ML estimates for known or invented materials (not first-principles results).

ML-DFT (r2SCAN) gives orthorhombic Ca₃GaHO₄ in No. 62 (at 300 kelvin) a percentage contribution of four-phonon processes to the scattering of heat-carrying phonons of 9.9.
ML-HSE06 + spin-orbit coupling gives the interface of InP₀.₅As₀.₅ with AlSb₀.₆₈₇₅P₀.₃₁₂₅ on InP(001) an estimated band gap of AlP₀.₃₁₂₅Sb₀.₆₈₇₅ of 1.31 eV.